ML-HSE06 gives interstitial Ag in La15Ag5As4P6O50 (C2/c) (remark: further charges may be stable) an acceptor ionization energy (0/-) of 2.83 eV.
ML-r2SCAN with HSE06 band edges predicts that H(i) in F4InSc (#15) (remark: further charges may be stable) has an acceptor ionization energy (0/-) of 1.87 eV.
ML-HSE06 gives Al(Ge) in Al2Ca3Ge3O12 (#230) (remark: further charges may be stable) an acceptor ionization energy (0/-) of 1.03 eV.
ML-HSE06 gives Ni(Pt) in PtS4Sc2 (#14) (remark: further charges may be stable) an acceptor ionization energy (0/-) of 1.16 eV.